These calculated values have been blurred a little, so none is exact

β-Si3N4 in P63/m, substitutional C on the Si site and substitutional C on the Si site side by side; approximate HSE06 (remark: C_Si–C_Si(-4) may not be converged); ε(-2/-4) referenced to the valence band edge: 4.78 eV
germanium, Ga_Ge-S_Ge complex; approximate HSE06; energy of the +1/0 transition above the valence band top: 0.59 eV
zinc-blende GaSb, Ga vacancy; approximate HSE06; transition level above valence band (-1/-2): 0.62 eV
bixbyite Sc2O3, nearest-neighbor pair of Si replacing a Sc atom and Mg at a Sc site; approximate HSE06; thermodynamic charge transition level (+1/0) from the valence band: 0.52 eV
SiGe, ordered as zinc blende (the real alloy is random), H_i interstitial next to an oxygen interstitial; approximate HSE06; +1/-1 level relative to the VBM: 0.97 eV
monoclinic HfO2, Nb_Hf-H_i complex; approximate HSE06; transition level above valence band (+1/0): 3.31 eV
bixbyite Y2O3, Zr_Y substitutional defect with F at a site normally held by O as its nearest neighbour; approximate HSE06; location of ε(+2/+1) above the valence band edge: 4.1 eV
θ-Al2O3 in C2/m, Mg at a site normally held by Al as a nearest neighbour of substitutional Hf on the Al site; approximate HSE06; transition level above valence band (0/-1): 6.31 eV
2H-MoS2 in P63/mmc, Re on Mo's site next to interstitial H; approximate HSE06; +2/0 charge-state transition energy above the VBM: 0.37 eV
Hf0.5Zr0.5O2 in hafnia's polar orthorhombic form, with Hf and Zr in alternate (001) planes, 1NN complex of the Sc-on-Hf substitution with one Si atom in place of a host Hf atom; approximate HSE06; 0/-1 ionization level above the VBM: 1.34 eV
C in Fd-3m, N in place of one C atom beside As at a C site; approximate HSE06; +2/+1 thermodynamic level (from VBM): 2.36 eV
wurtzite GaN, Cd on the Ga site next to Li in place of one Ga atom; approximate HSE06; transition level for -2/-3 relative to the VBM: 2.43 eV
hafnon, HfSiO4, O monovacancy as a nearest neighbour of the H_i defect; approximate HSE06 (remark: the atom fills the vacancy); +1/-1 thermodynamic level (from VBM): 5.58 eV
rock-salt MgO, B at a site normally held by Mg and Ga at a site normally held by Mg side by side; approximate HSE06 (remark: B_Mg–Ga_Mg(-2) has rearranged away from the named sites); 0/-2 ionization level above the VBM: 6.21 eV
4H-SiC in P63mc, Mg_Si substitutional defect as a nearest neighbour of interstitial O; approximate HSE06; location of ε(+1/0) above the valence band edge: 0.67 eV
β-Ga2O3, Be_Ga-N_O complex; approximate HSE06; transition level above valence band (-1/-2): 3.8 eV
monoclinic ZrO2 in P21/c, Ga on Zr's site next to Ti on Zr's site; approximate HSE06; thermodynamic charge transition level (0/-1) from the valence band: 0.31 eV
low quartz (SiO2), first-neighbour pair formed by C on the O sublattice and the P-on-Si substitution; approximate HSE06 (remark: C_O–P_Si(-1) is lower with its parts further apart); ε(0/-1) − E_V: 4.95 eV
hexagonal La2O3, missing La atom beside a Sr_La substitution; approximate HSE06 (remark: Sr_La–v_La(+1) can rearrange into a lower defect; the host may rearrange around Sr_La–v_La(+1); a lower state of Sr_La–v_La(+1) may be missing; the host may rearrange around Sr_La–v_La(0)); ε(+1/0) referenced to the valence band edge: 0.45 eV